Surrogate-model predictions for real and hypothetical materials (not simulated directly):

La2In6Sn (space group C2/m); ML-r2SCAN meta-GGA; formation energy from the elements -0.5 eV per atom
amorphous Ge50S22Se28; ML-r²SCAN with HSE06's shift (remark: a learned potential made the glass; this method failed a lab check); estimated Tauc bandgap Eg 0.9 eV
Rb₃NaBe₂F₈ (space group P3̄m1), (0001) surface; ML-r2SCAN meta-GGA; ionization potential 7.3 eV
GaScP₂ (space group I4̄2d), Sc interstitial; ML-HSE06 hybrid DFT (remark: further charges may be stable); (+/0) defect level above the top of the valence band 1.9 eV
R3̄c NaNO₃ (101̄4)/Cmcm ZrSi₂ (001) interface; ML-r²SCAN+rVV10 (remark: this method failed a lab check); interfacial work of separation 1.3 J m-2
TiIn₄Si₃Se₃S₉ (space group Pm); ML-r²SCAN+rVV10; me* 2.2 m_e
Al0.1875Ga0.8125As0.875P0.125/AlAs0.875Sb0.125 on GaAs(001); ML-HSE06+SOC (remark: this method failed a lab check); band offset VBM(Al₀.₁₈₇₅Ga₀.₈₁₂₅As₀.₈₇₅P₀.₁₂₅) − VBM(AlAs₀.₈₇₅Sb₀.₁₂₅) 0.1 eV
Mn₂IBr₃ (space group P3̄m1); ML-r²SCAN+U+rVV10; G 11 GPa
rutile RuO₂, (101) surface; ML-r²SCAN+rVV10; work function φ 5.3 eV
K₂NaPaTe₄ (space group P2/m); ML-r²SCAN+rVV10; me* 10 m_e
I4̄2d CuGaS₂ (101)/R3̄m CuCrO₂ (11̄02) heterointerface; ML-r²SCAN+rVV10 with HSE06 band edges; band offset VBM(CuGaS₂) − VBM(CuCrO₂) 0.5 eV
junction between AlAs₀.₆₂₅Sb₀.₃₇₅ and In₀.₃₇₅Al₀.₄₃₇₅Ga₀.₁₈₇₅As on MgS₀.₅Se₀.₅(110); ML-HSE06+SOC (remark: this method failed a lab check); band offset CBM(In₀.₃₇₅Al₀.₄₃₇₅Ga₀.₁₈₇₅As) − CBM(AlAs₀.₆₂₅Sb₀.₃₇₅) -0.2 eV
Ge₂Mg₂C (space group P3̄m1); ML-r2SCAN meta-GGA; G 40 GPa
BaCaSc₂F₁₀ (space group I4/mmm); ML-HSE06 hybrid DFT; estimated electronic band gap 8.5 eV
ZnTa₂Se₆ (space group C2/m); ML-r2SCAN meta-GGA; estimated electronic band gap 0.0 eV
AgMg₂AlTe₄ (space group I4̄2m), antisite Al on the Mg sublattice; ML-r²SCAN+rVV10 with HSE06 band edges (remark: further charges may be stable); (+/0) defect level above the top of the valence band 2.3 eV
monolayer SnS supported on PdBi₂; ML-r²SCAN+rVV10; unrelaxed W_sep 0.4 J m-2
Fm-3m CoSi2(110) on P63/mmc Cr2AlC(10-10); ML-r²SCAN+rVV10 (remark: this method failed a lab check); interfacial work of separation 2.4 J m-2
YZrIr (space group Pnma); ML-r2SCAN meta-GGA; bulk modulus B 110 GPa
Si0.09375Ge0.90625/Si0.15625Ge0.84375 on Si0.75Ge0.25(001); ML-HSE06+SOC (remark: this method failed a lab check); band offset CBM(Si₀.₁₅₆₂₅Ge₀.₈₄₃₇₅) − CBM(Si₀.₀₉₃₇₅Ge₀.₉₀₆₂₅) 0.0 eV
Sr₂AgAuP₂ (space group P6̄m2); ML-r2SCAN meta-GGA; G 40 GPa
V₂C/InP (110) Schottky contact; ML-r²SCAN with HSE06 band edges (remark: this method failed a lab check); n-type Schottky barrier height 0.3 eV
glassy MgO-Y₂O₃-SiO₂ (molar ratio 69.8:16.3:14); ML-HSE06 hybrid DFT (remark: a learned potential made the glass); estimated bandgap with tail states 4.8 eV
K₂Pd(CN)₄ (space group P2₁/c); ML-HSE06 hybrid DFT; estimated electronic band gap 4.7 eV
film of Ru (0001) on Ni₂B (112); ML-r²SCAN+rVV10 (remark: this method failed a lab check); interfacial work of separation 4.7 J m-2
SrInBi (space group Pnma); ML-r2SCAN meta-GGA; αV/3 at 300 K 19 10⁻⁶/K
Bi3FeSe2 (space group P-3m1), neutral Se vacancy, Se-rich; ML-r2SCAN meta-GGA; E_form 1.7 eV
Ni₈Al₈AsO₈N₇ (space group P1); ML-HSE06 hybrid DFT; estimated electronic band gap 1.4 eV
a-Al₂O₃ with a Ti₃Tl overlayer; ML-r2SCAN meta-GGA (remark: a learned potential made the glass); rigid work of separation 1.6 J m-2
glassy SiO₂-TiO₂ (molar ratio 67:33); an ML model of a learned potential; volumetric mass density 2.6 g/cm3
Fm-3m Ir(100) on Fm-3m CaO(100); ML-r²SCAN+rVV10 (remark: this method failed a lab check); interfacial work of separation 1.2 J m-2
Cu2Al2Se3S (space group C2), Si on Al's site; ML-HSE06 hybrid DFT (remark: further charges may be stable); (0/-) defect level above the top of the valence band 2.0 eV